Estimated by a model fitted to DFT

estimated r2SCAN+rVV10 run on P4/mcc TaTe4(100) with a Pm-3n Cr3Si(110) overlayer finished: ideal work of separation = 2.7 J/m²
estimated r2SCAN+rVV10 run on C2/m Hf2Te(001) on C2/m TiO(001) finished: ideal work of separation = 1.7 J/m²
estimated r2SCAN+rVV10 run on P42/mnm RuO2(101) with a Pm-3m MgAu(110) overlayer finished: ideal work of separation = 2.2 J/m²
estimated r2SCAN+rVV10 run on Fm-3m Cu(100) with a P6/mmm YB2(10-11) overlayer finished: ideal work of separation = 2.7 J/m²
estimated r2SCAN+rVV10 run on Pm-3m ThTe(111) on I4/mcm TiSb2(112) finished: ideal work of separation = 2.7 J/m²
estimated r2SCAN+rVV10 run on P4mm BaTiO3(210) with an Im-3m V(100) overlayer (remark: this method failed a lab check: work of separation) finished: ideal work of separation = 2.6 J/m²
estimated r2SCAN+rVV10 run on Pnma GaO2H(100) with a C2221 Y3TaO7(110) overlayer finished: ideal work of separation = 1.2 J/m²
estimated r2SCAN+rVV10 run on C2/m Y2Si2O7(010) with a Fm-3m Co(100) overlayer (remark: this method failed a lab check: work of separation) finished: ideal work of separation = 0.7 J/m²
estimated r2SCAN+rVV10 run on Pm-3m TbZn(110) with an Immm Ti3B4(001) overlayer finished: ideal work of separation = 2.7 J/m²
estimated r2SCAN+rVV10 run on Fm-3m TaC(100) with a Fm-3m LaMg3(111) overlayer finished: ideal work of separation = 2 J/m²
estimated r2SCAN+rVV10 run on Cmcm NbB(111) with a P63/mmc Hf(0001) overlayer finished: ideal work of separation = 4.9 J/m²
estimated r2SCAN+rVV10 run on P-3m1 CaCd2Sb2(0001) with a Pm-3m ZrRh3(100) overlayer (remark: this method failed a lab check: work of separation) finished: ideal work of separation = 2.7 J/m²
estimated r2SCAN+rVV10 run on Pm-3m YMg(100) on P63/mmc Tb(10-10) finished: ideal work of separation = 2 J/m²
estimated r2SCAN+rVV10 run on P63/mmc VP(10-10) on Pm-3m SmRh(100) finished: ideal work of separation = 3.6 J/m²
estimated r2SCAN+rVV10 run on Pm-3m VTc(110) on Pnnm Ti2Se(010) finished: ideal work of separation = 3.8 J/m²
estimated r2SCAN+rVV10 run on Fd-3m YRh2(100) with an I4/mcm CuAl2(211) overlayer finished: ideal work of separation = 4 J/m²